Estimates, from a fitted model

For each compound: ML-estimated band gap [eV]; ML-estimated melting point T_m [K]; ML-estimated formation enthalpy [eV per atom]; ML-estimated static relative permittivity; ML-estimated Debye temperature [K]
CuCd0.1Ni0.9C4N4 is 2.71 724 0.31 4.3 250
Sn<sub>2</sub>InS<sub>2</sub>I<sub>3</sub> is 1.89 738 -0.55 31 150
CuIn<sub>3</sub>P<sub>2</sub>Se<sub>2</sub> is 0.95 1229 -0.44 12 250
SrFeBO<sub>3</sub>F<sub>2</sub> is 2.70 1261 -2.89 12 430
Sn<sub>0.35</sub>Te<sub>0.2</sub>Pb<sub>0.65</sub>Se<sub>0.8</sub> is 0.12 1156 -0.44 350 190
Zr0.54Ta1.46N3.03O0.12 is 1.59 2304 -1.36 57 480
TaAgCu<sub>2</sub>Sb<sub>4</sub> is 0.65 972 -0.07 14 200
Na3SBr is 3.46 1122 -1.47 7.8 290
Cs<sub>2</sub>Ca<sub>0.3</sub>Ba<sub>0.7</sub>H<sub>4</sub> is 4.09 803 -0.44 12 170
RbErZnSe0.9S2.1 is 2.94 1494 -1.72 11 230
ErGaCa2O5 is 5.13 2013 -3.23 14 470
Cs2AgBi0.2Sb0.8Br6 is 2.14 803 -1.23 13 140
Cu<sub>2</sub>ZnSnS<sub>0.63</sub>Se<sub>3.37</sub> is 1.10 1103 -0.49 13 250
CsCdGaSe<sub>3</sub> is 2.55 1103 -1.01 9 160
NaPrSnSe4 is 1.86 1116 -1.25 13 180
Sb<sub>2</sub>Cl<sub>1.5</sub>Te<sub>1.5</sub> is 1.11 678 -0.42 48 170
Sr0.91Ba0.09TiO3 is 3.27 2173 -3.47 430 500
FeGa2.7Al0.3 is 0.39 1042 -0.21 35 400
V<sub>3</sub>RhSe<sub>6</sub> is 0.38 1232 -0.75 19 240
ordered Zn<sub>0.5</sub>Hg<sub>1.5</sub>TeCl<sub>2</sub> is 2.58 716 -0.76 12 140
RbZn<sub>2</sub>B<sub>3</sub>S<sub>7</sub> is 3.45 944 -0.83 7.1 260
CaMg1.9Zn0.1N2 is 3.21 1698 -1.00 15 640
CaTi0.84Zr0.16O3 is 3.38 2093 -3.47 220 620
Ag<sub>3</sub>P<sub>0.87</sub>Sb<sub>0.13</sub>S<sub>3</sub> is 2.30 839 -0.22 15 150
SeO is 3.07 496 -0.55 8 190
Ba<sub>6</sub>Zr<sub>4</sub>CuBi<sub>2</sub>O<sub>18</sub> is 2.34 2015 -2.98 43 390
K<sub>3</sub>Y<sub>0.99</sub>Fe<sub>0.01</sub>P<sub>2</sub>O<sub>8</sub> is 6.13 1517 -2.91 8 420
Bi<sub>0.7</sub>Sb<sub>1.3</sub>Te<sub>2</sub>S is 0.33 891 -0.19 130 180
Na<sub>2</sub>Hg<sub>3</sub>Se<sub>4</sub> is 1.47 920 -0.57 19 150
K<sub>1.95</sub>Rb<sub>0.05</sub>ZnV<sub>2</sub>O<sub>7</sub> is 3.03 1021 -2.33 7.8 310
Ta<sub>11</sub>(MgO<sub>6</sub>)<sub>5</sub> is 4.11 2140 -3.11 28 510
ZnY<sub>2</sub>Se<sub>4</sub> is 1.81 1676 -1.76 13 240